Estimates for ideal, clean interfaces

Within ML-r2SCAN+rVV10, Pm-3m YbIn(111) on R-3 CaMgC2O6(10-14) (remark: this method failed a lab check: work of separation) is found to have a work of separation of 0.74 J m-2.

Within ML-r2SCAN+rVV10, Pm-3m LaPd3(100) on P42/mnm MgF2(100) (remark: this method failed a lab check: work of separation) is found to have a work of separation of 0.55 J m-2.

α2-Ti3Al (0001) covered by hexagonal Pt2B (0001) was studied in ML-r2SCAN+rVV10, where its work of separation equals 5.27 J m-2.

rhombohedral SrZrN2 (10-14) covered by bcc Mo (100) was studied in ML-r2SCAN+rVV10 (remark: this method failed a lab check: work of separation), where its work of separation equals 2.14 J m-2.